Rough figures, taken from calculations and perturbed at random.

Within the approximate DFT-r2SCAN approximation, the Em along [0 0 1] for manganese diffusing interstitially in O₂Sn (P4₂/mnm, #136, rutile, 2+ charge state, unpaired electrons: 5) takes the value about 0.10 eV.
Here the (+/−) transition level above the valence band for a nearest-neighbor Hf_Si–P_Si pair in beta-N₄Si₃ is given by approximate DFT-r2SCAN as about 2.9 eV.
The binding energy of the complex (isolated defects minus complex) for neutral defects obtained with approximate DFT-HSE06 for a nearest-neighbor As_Ge–V_Ge pair in diamond-cubic Ge is about 1.60 eV.
What does approximate r²SCAN+rVV10 give for the separation work of PtSi(210) covered by Cu(001)? about 2.58 J m⁻².
Checked the approximate r²SCAN+rVV10 with HSE06 band edges electron barrier height for Immm Ti3B4(001) on I4/mcm AgAuF4(101) (remark: this method failed a lab check: a barrier's change between two metals on one substrate) and got 0.67 eV.
Approximate DFT-r2SCAN predicts the three-dimensional diffusion barrier (upper limit) for F migration by the interstitial mechanism in GeO2 (P42/mnm, rutile, charge -1) to be about 1.5 eV.
The entry for Mn substituting for Al or Ga at the Al₀.₂₅Ga₀.₇₅N/GaN(0001) interface (impurity sheet density 2.85×10¹⁴ cm⁻²) records the approximate DFT-HSE06 shift in band alignment of Al₀.₂₅Ga₀.₇₅N with respect to GaN as 0.1 eV.
Applied to an orthorhombic perovskite NdScO₃(001)/orthorhombic perovskite YScO₃(001) heterostructure (remark: 4f levels left out), approximate r²SCAN+rVV10 with HSE06 band edges gives the VBM of NdScO₃ relative to YScO₃ as about -0.2 eV.
